Properties predicted by machine learning for real and hypothetical materials

1. LiBaSr2Sc2GaAs2O5 (Cmme), (112) surface: ML-r²SCAN+U ionization potential 3.25 eV